Surrogate-model predictions

ML-predicted r2SCAN+rVV10 gives Os (0001) (P6_3/mmc) grown on Si (100) (Fd-3m) (remark: this method failed a lab check: work of separation) a W_sep of 3.6 J m-2.

ML-predicted r2SCAN+rVV10 predicts that NdGa2 (10-11) (P6/mmm) grown on Sn (110) (I4_1/amd) has a W_sep of 1.6 J m-2.

ML-predicted r2SCAN+rVV10 gives Ti (10-10) (P6_3/mmc) grown on Au (100) (Fm-3m) a W_sep of 4.2 J m-2.

ML-predicted r2SCAN+rVV10 predicts that W (100) (Im-3m) grown on RbLaS2 (10-11) (R-3m) (remark: this method failed a lab check: work of separation) has a W_sep of 1.3 J m-2.

ML-predicted r2SCAN+rVV10 gives TaNi2 (110) (I4/mmm) grown on TaN (100) (Fm-3m) a W_sep of 3.1 J m-2.

ML-predicted r2SCAN+rVV10 predicts that Ni2Si (100) (Pnma) grown on TaO2 (110) (P4_2/mnm) has a W_sep of 2 J m-2.

ML-predicted r2SCAN+rVV10 gives BiTi8O7 (010) (Cmmm) grown on ZrAl3 (001) (I4/mmm) a W_sep of 2 J m-2.

ML-predicted r2SCAN+rVV10 predicts that Mo5Si3 (100) (I4/mcm) grown on Ca4Bi2O (001) (I4/mmm) (remark: this method failed a lab check: work of separation) has a W_sep of 1.5 J m-2.

ML-predicted r2SCAN+rVV10 predicts that NbN (100) (Fm-3m) grown on CaTi2O4 (001) (Cmcm) has a W_sep of 1.8 J m-2.

ML-predicted r2SCAN+rVV10 predicts that Ag (111) (Fm-3m) grown on HfB12 (111) (Fm-3m) has a W_sep of 2.3 J m-2.

ML-predicted r2SCAN+rVV10 gives R-3m RbSmS2(0001) on R-3m TlErS2(0001) a W_sep of 0.8 J m-2.

ML-predicted r2SCAN+rVV10 gives MoSi2 (001) (I4/mmm) grown on Ca2SnO4 (101) (Pbam) (remark: this method failed a lab check: work of separation) a W_sep of 1.7 J m-2.

ML-predicted r2SCAN+rVV10 predicts that SrRuO3 (100) (Pnma) grown on Fe (110) (Im-3m) has a W_sep of 2.6 J m-2.

ML-predicted r2SCAN+rVV10 predicts that LaSn3 (100) (Pm-3m) grown on NdSe (100) (Fm-3m) has a W_sep of 1.2 J m-2.

ML-predicted r2SCAN+rVV10 gives Pb(001) on YTaO4(010) (M′-fergusonite structure) (remark: this method failed a lab check: a work of adhesion's change between two substrates) a W_sep of 0.4 J m-2.

ML-predicted r2SCAN+rVV10 gives Ba2NF (0001) (R-3m) grown on InP (111)B (F-43m) a W_sep of 0.7 J m-2.

ML-predicted r2SCAN+rVV10 predicts that WB (112) (I4_1/amd) grown on GaN (100) (F-43m) (remark: this method failed a lab check: work of separation) has a W_sep of 4.7 J m-2.

ML-predicted r2SCAN+rVV10 predicts that CdCl2 (0001) (R-3m) grown on Sb2Te3 (0001) (R-3m) has a W_sep of 0.2 J m-2.

ML-predicted r2SCAN+rVV10 gives NbC (100) (Fm-3m) grown on Tm (0001) (P6_3/mmc) a W_sep of 3 J m-2.

ML-predicted r2SCAN+rVV10 gives R-3m B(01-12) on Fm-3m Rb2SnCl6(100) a W_sep of 0.5 J m-2.

ML-predicted r2SCAN+rVV10 predicts that Y2C3 (100) (I-43d) grown on Ga2AsP (001) (P-4m2) [zincblende (100)] (remark: this method failed a lab check: work of separation) has a W_sep of 1.9 J m-2.

ML-predicted r2SCAN+rVV10 gives P63/mmc Ru(10-10) on P-62m TaN(11-20) a W_sep of 3.4 J m-2.

ML-predicted r2SCAN+rVV10 predicts that Ga (100) (Cmce) grown on YB12 (111) (Fm-3m) has a W_sep of 2.7 J m-2.

ML-predicted r2SCAN+rVV10 gives WC (10-11) (P-6m2) grown on CuAu3 (111) (Pm-3m) a W_sep of 3.2 J m-2.

ML-predicted r2SCAN+rVV10 predicts that RuAl (111) (Pm-3m) grown on W (111) (Pm-3n) has a W_sep of 7.2 J m-2.

ML-predicted r2SCAN+rVV10 predicts that P63/mcm Zr5Si3(10-10) on P63/mmc La(0001) has a W_sep of 2.5 J m-2.

ML-predicted r2SCAN+rVV10 gives In (001) (I4/mmm) grown on BaZnOS (110) (Cmcm) (remark: this method failed a lab check: work of separation) a W_sep of 1 J m-2.

ML-predicted r2SCAN+rVV10 gives Ag2BaGeS4 (001) (I-42m) grown on CdTe (110) (F-43m) a W_sep of 0.4 J m-2.

ML-predicted r2SCAN+rVV10 predicts that LiF (100) (Fm-3m) grown on DyCl3 (010) (Cmcm) has a W_sep of 0.2 J m-2.

ML-predicted r2SCAN+rVV10 predicts that Pm-3m Ni3Si(111) on P63/mmc Cr2AlC(0001) has a W_sep of 5.2 J m-2.

ML-predicted r2SCAN+rVV10 gives Zr3Te (100) (I-4) grown on CaHI (001) (P4/nmm) (remark: this method failed a lab check: work of separation) a W_sep of 0.5 J m-2.

ML-predicted r2SCAN+rVV10 gives MgB2 (10-11) (P6/mmm) grown on Ba3In2O6 (001) (I4/mmm) (remark: this method failed a lab check: work of separation) a W_sep of 1.2 J m-2.